| Crystal | Space group | Method | Remark | Estimated bandgap energy [eV] |
|---|---|---|---|---|
| NbPd₇Zn₇LiF₄₈ | #1 | ML-r²SCAN0 | - | 4.92 |
| lanthanum silver zinc fluoride LaAgZn₂F₈ | #82 | ML-r²SCAN+U | - | 3.21 |
| In₅Sb₃Te₃ | #25 | ML-r²SCAN | - | 0.31 |
| palladium copper germanide PdCuGe | #129 | ML-r²SCAN | - | 0.00 |
| Bi₃Co₂Fe₃TeO₁₄ | #2 | ML-r²SCAN+rVV10 | - | 0.99 |
| WSB₃ | #63 | ML-r²SCAN | - | 0.00 |
| Hf3Zr3Mo5Pt3Rh2 | F-43m | ML-r²SCAN | - | 0.00 |
| MnAg₂GeS₄ | #155 | ML-r²SCAN | - | 1.38 |
| SrAsP₂ | #12 | ML-r²SCAN | - | 0.07 |
| Zr3Zn18Co4Pt3 | Pmm2 | ML-r²SCAN | - | 0.00 |
| ErLuO₄ | #8 | ML-r²SCAN | 4f levels left out | 4.52 |
| palladium arsenide Pd₅As₃ | #44 | ML-r²SCAN | - | 0.00 |